formula  symmetry  system  theory  remark  result
La₁₆ZrNb₃Co₁₂O₄₈  Cmc2₁  -  ML-r2SCAN+U shifted to the HSE06 gap  -  refractive index extrapolated to infinite wavelength 2.30
WSeSF2  Cc  -  ML-r2SCAN+rVV10  -  atomisation energy per atom 4.82 eV/atom
Sr₂Ta₂O₇(010)/CdP₂(100) interface  -  -  ML-r2SCAN+rVV10 with HSE06 band edges  -  barrier height for electrons going from the substrate to the film -0.90 eV
LuFeWO6  P-31c  -  ML-r2SCAN+U  -  electron mass m* in the basal (ab) plane 7.4 mₑ
Ca₂AtBr₃  R3̄m  at 300 K  ML-r2SCAN+rVV10  -  median mean free path of heat-carrying phonons 15.0 nm
ordered CuSe₀.₅S₀.₅  Fm3̄m  -  ML-r2SCAN shifted to the HSE06 gap  -  V_d 8.8
NbY₂Al  P4/mmm  -  ML-r2SCAN  -  elastic tensor component C11 114 GPa
K₂HgSe  Fm3̄m  V_Hg  ML-HSE06  further charges may be stable  (-1/0) defect level below the bottom of the conduction band 1.21 eV